{"formula": "Tc20H36Ta2O4", "sg": "P-1, #2", "xc": "ML-r²SCAN+rVV10", "estimated VBM–CBM gap [eV]": 0.00}
{"formula": "HgAl4As4Te", "sg": "R3m, #160", "case": "Al on the Hg site (AlHg)", "xc": "ML-r²SCAN with HSE06 band edges", "remark": "further charges may be stable", "(-1/0) CTL above the VBM [eV]": 1.47}
{"formula": "HfSnF6", "sg": "C2/m", "xc": "ML-DFT-HSE06", "estimated VBM–CBM gap [eV]": 5.48}
{"formula": "Cs2ThSnTe4", "sg": "P2/m, #10", "xc": "ML-r²SCAN+rVV10", "formation energy [eV/atom]": -1.18}
{"formula": "ML ZrS3 supported on Ti2CCl2", "xc": "ML-r²SCAN+rVV10 with HSE06 band edges", "remark": "this method failed a lab check", "Schottky barrier Φn [eV]": 0.23}
{"formula": "BaRh2Sb2", "sg": "Pnma, #62", "case": "neutral Rh vacancy defect (VRh), Rh-rich chemical potentials", "xc": "ML-r²SCAN+rVV10", "formation energy [eV]": 0.81}
{"formula": "Rb2NpO2Br4", "sg": "C2/m, #12", "xc": "ML-r²SCAN+rVV10", "electron band mass [m₀]": 11.4}
{"formula": "CrB4 (101)/Ge2Sb2Te5 (0001) interface", "xc": "ML-r²SCAN+rVV10", "remark": "this method failed a lab check", "interface separation energy [J/m2]": 0.75}
{"formula": "monolayer SnSe2 on IrO2(110)", "xc": "ML-r²SCAN+rVV10", "Wad (unrelaxed) [J/m2]": 0.70}
{"formula": "YTaV2Pt12", "sg": "Pm, #6", "xc": "ML-DFT-r2SCAN", "compression modulus [GPa]": 234}
{"formula": "C15H7BrO3", "sg": "P2_1, #4", "xc": "ML-r²SCAN+rVV10", "hole mass [m₀]": 6.6}
{"formula": "ML ZrS3 supported on Ca2N", "xc": "ML-r²SCAN+rVV10 with HSE06 band edges", "remark": "this method failed a lab check", "Schottky barrier Φn [eV]": 0.19}
{"formula": "MgHf/a-Al2O3 interface", "xc": "ML-DFT-r2SCAN", "remark": "a learned potential made the glass", "W_sep (unrelaxed) [J/m2]": 1.93}
{"formula": "VO(SO4) (vanadyl sulfate)", "sg": "P2_1/c, #14", "case": "(100)-oriented surface", "xc": "ML-DFT-r2SCAN", "surface energy σ [J/m2]": 0.52}
{"formula": "amorphous SiO2/HfO2 with an oxide layer of 75% Ge and 25% Nb", "xc": "ML-DFT-r2SCAN", "remark": "a learned potential made the glass; this method failed a lab check; the HfO2 is largely crystalline", "threshold-voltage change (ΔVTH) [V]": -0.105}
{"formula": "Mg7Tl2Te5Se5", "sg": "C2, #5", "xc": "ML-DFT-HSE06", "estimated VBM–CBM gap [eV]": 1.72}
{"formula": "Si0.49Al0.2Ta0.19Y0.12O1.94 glass", "xc": "ML-DFT-r2SCAN", "remark": "a learned potential made the glass", "formation energy [eV/atom]": -3.06}
{"formula": "CuSi2P3", "sg": "Imm2, #44", "xc": "ML-DFT-r2SCAN", "plasma frequency [eV]": 0.61}
{"formula": "PbCeAg2Br8", "sg": "P-1, #2", "xc": "ML-r²SCAN+rVV10", "electron band mass [m₀]": 43}
{"formula": "CuZn2AlS4(101) surface", "sg": "I-42m, #121", "case": "from the bulk band edges", "xc": "ML-DFT-r2SCAN", "VBM depth below vacuum [eV]": 5.65}
{"formula": "Ga5P3Te3", "sg": "Cm, #8", "case": "substitutional Al impurity at the Ga site (AlGa)", "xc": "ML-DFT-HSE06", "remark": "further charges may be stable", "(0/+1) CTL above the VBM [eV]": 0.01}
{"formula": "LiMgNiFeO4", "sg": "I-4m2, #119", "xc": "ML-r²SCAN+U", "estimated VBM–CBM gap [eV]": 2.11}
{"formula": "Sr3CaSb8Pd8", "sg": "Fmmm, #69", "xc": "ML-DFT-r2SCAN", "estimated VBM–CBM gap [eV]": 0.00}
{"formula": "W5Si3 (101)/Ag (111) interface", "xc": "ML-r²SCAN+rVV10", "remark": "this method failed a lab check", "work of interfacial separation per unit area [J/m2]": 2.50}